We used a machine-learned model to estimate what the named method would give for every value below; these are not calculations or measurements. Some random noise has been added.

For the impurity-modified work of separation for the Mo(110)/N-ended Ta2N(11-21) (ε-Fe2N structure) interface with 4.9 Cl atoms per square nanometre (remark: not checked against measurements), the ML-r2SCAN value is 0.16 J/m².
For a system consisting of a film of Cr(110) on Ta-ended tungsten carbide-type TaN(10-12) with a sheet density of 5.8e14 S atoms per cm² at the interface (remark: not checked against measurements), the ML-r2SCAN impurity-modified work of separation is 3.21 J/m².
When an overlayer of Tl(0001) on ZrO2(-111) (baddeleyite structure) with 12.8 atoms of C per square nanometre at the buried interface (remark: this method failed a lab check: a work of adhesion's change between two substrates) is treated with ML-r2SCAN+rVV10, the separation energy per unit area (after relaxation, impurity kept on the side that minimizes the energy) is about 0.55 J/m².
For the relaxed interfacial work of separation for the Au(111)/Ta2Si(112) (CuAl2 structure) stack with 11.4 atoms of Cl per square nanometre between the layers (remark: not checked against measurements), the ML-r2SCAN value is about 0.4 J/m2.
The ML-r2SCAN+rVV10 data give the interfacial work of separation for an interface holding 7.3e14 atoms/cm² of Cr between Rh(111) and CoSi(001) (FeSi structure) (remark: this method has passed no lab check, and failed one on pairs that react) as 4.6 J/m².
For Cr(110)/lithium niobate-type LiTaO3(10-10) with 10.7 S atoms per square nanometre between film and substrate (remark: this method failed a lab check: a work of adhesion's change between two substrates), ML-r2SCAN+rVV10 gives the interfacial work of separation as 0.4 J/m2.
Question: For the Hf(0001)/Mo-ended A15-type Mo3Si(110) stack with a sheet density of 5.0e14 H atoms per cm² between the layers (remark: not checked against measurements), what is the relaxed work of adhesion in ML-r2SCAN? Answer: 3.63 J/m2.
